Estimates for ideal, clean interfaces

Fm-3m Au(100) on Pmn21 TaIrTe4(001); ML-r2SCAN+rVV10; work of separation W_sep: 0.93 J/m²
Hf(0001) on lithium metasilicate-type Li2SiO3(100); ML-r2SCAN+rVV10 (remark: this method failed a lab check: a work of adhesion's change between two substrates); work of separation W_sep: 0.97 J/m²
cubic Mg3NF3(100)/cubic Ge(111) interface; ML-r2SCAN+rVV10; work of separation W_sep: 0.79 J/m²
monoclinic NbSe3(001)/fcc Ni(100) interface; ML-r2SCAN+rVV10; work of separation W_sep: 2.45 J/m²
Mo(110) on aluminium diboride-type YB2(10−11); ML-r2SCAN+rVV10 (remark: this method has passed no lab check, and failed one on pairs that react); work of separation W_sep: 3.45 J/m²
monoclinic CoGe(100)/orthorhombic ScAlO3(100) interface; ML-r2SCAN+rVV10 (remark: this method failed a lab check: work of separation); work of separation W_sep: 1.44 J/m²
cubic LaH2(111)/orthorhombic NbB(010) interface; ML-r2SCAN+rVV10; work of separation W_sep: 2.57 J/m²
Pm-3m AuZn(111) on I4/mmm TiAl3(001); ML-r2SCAN+rVV10; work of separation W_sep: 2.94 J/m²